Predictions of a model fitted to DFT for materials that may not exist.

| compound | symmetry | system | method | result |
|---|---|---|---|---|
| Fr3VO4 | Imm2 | - | ML-r²SCAN | hydrostatic d coefficient magnitude 2.11 pC/N |
| HfO15Pb5Ti4 | P312, No. 149 | - | ML-r²SCAN | Pugh's ratio B/G 2.19 |
| Sr2CaAs2 | Cmc21 | - | ML-HSE06 | optical index n 2.61 |
| AgBaNaP2Sr | P1, No. 1 | - | ML-r2SCAN+rVV10 shifted to the HSE06 gap | photovoltaic efficiency limit of a 0.5 μm film from direct optical transitions 26.3 % |
| N6OSr6W2 | R-3, No. 148 | - | ML-r2SCAN + SOC | bandgap (r2SCAN, SOC included) 1.27 eV |
| Al2NiO6Sn | C2/m, No. 12 | - | ML-r2SCAN+U | maximum spin moment within an atomic sphere 1.72 Bohr magnetons |
| Cu3GeLa4Rh8 | P1, No. 1 | - | ML-r²SCAN | R(450 nm) 51.7 % |
| K2CoNpO6 | I4/mmm | - | ML-r2SCAN+U shifted to the HSE06 gap | photovoltaic efficiency limit of a 0.5 μm film from direct optical transitions 7.6 % |
| Er2MoO5 | P42/m, No. 84 | - | ML-r²SCAN | energy separation to the next conduction band of the same spin 0.02 eV |
| interface of InxGa1−xAs (x = 0.875) with ZnxCd1−xSe (x = 0.1875), pseudomorphic on InP(001) | - | - | ML-HSE06 + SOC | estimated band gap of the first layer 0.373 eV |
| GeO5Y2 | Pnnm, No. 58 | - | ML-r²SCAN | ε_0 − ε_∞ 7.4 |
| LaScO3 | Pnma | - | ML-r²SCAN | position of the strongest infrared absorption band 288 cm^-1 |
| Ba8Sc3Te12Y | C2/m, No. 12 | - | ML-r2SCAN+rVV10 | hyperbolic window width 0.000 eV |
| In4P4SZn | R3m, No. 160 | Ga substitutional on In (Ga_In) | ML-r2SCAN+rVV10, against HSE06's band edges | depth of the defect's deepest level from the nearer band edge 0.190 eV |
| TiRh4Au2 | C2/m | - | ML-r²SCAN | formation energy with SOC -0.29 eV atom⁻¹ |
| Hg3Mo4O12 | Im-3m, No. 229 | neutral vacant O site (Va_O), O-rich | ML-r²SCAN | E_f (unrelaxed) 4.48 eV |
| Cu2ScZn2 | P21/m, No. 11 | - | ML-r²SCAN | volume per atom 14.7 Å3/atom |
| AcZrO2N | Pna21 | - | ML-r2SCAN shifted to the HSE06 gap | long-wavelength index of refraction 2.33 |
| Sr4Ni3O7(BO3) | Amm2 | - | ML-r2SCAN+U | lattice vibrational free energy at 600 K -60 meV/atom |
| NaLiIn4Te2As2Se2 | Cc | at 300 K | ML-r2SCAN+rVV10 | phonon thermal conductivity parallel to c 1.41 W/(m K) |
| ScHfB4 | P6/mmm | - | ML-r²SCAN | transverse wave speed c_T 5.61 km/s |
| Hg2LaRa2Zn | P4/mmm, No. 123 | - | ML-r²SCAN | elastic tensor component C12 22 GPa |
| K3NaO8Se2 | P-3m1, No. 164 | - | ML-r²SCAN | elastic tensor component C44 18.2 GPa |
| Al9Ca3Ni8Zn2 | Pmm2, No. 25 | - | ML-r²SCAN | hyperbolic window width 0.000 eV |
| Bi2NaO6Sb | R-3, No. 148 | - | ML-r2SCAN shifted to the HSE06 gap | long-wavelength index of refraction 2.16 |
| AgGa2LaS6Sr | P-3m1, No. 164 | - | ML-r²SCAN | phonon band center 180 cm^-1 |
| cubic TlBr(110) on a cubic InSb(110) substrate | - | - | ML-r2SCAN+rVV10 | interface dipole barrier -0.35 eV |
| SnTaO4 | P-1 | - | ML-r²SCAN | sum of IR intensities 9003 km/mol |
| AgCo8Mg3 | R3m, No. 160 | - | ML-r²SCAN | RMS Fermi velocity 4.37 ×10⁵ m/s |
| Mn22Nb7P28S14W8 | P-1, No. 2 | - | ML-r²SCAN | abs. cross section per particle volume (small sphere in water, 700–1350 nm) 4.18 μm²/μm³ |
| CeIn4Pd2 | P-62m, No. 189 | - | ML-r²SCAN | atomization energy per atom 3.78 eV atom⁻¹ |
| MgAl2HfN4 | P2/m | - | ML-r²SCAN | mass per unit volume 6.53 g/cm³ |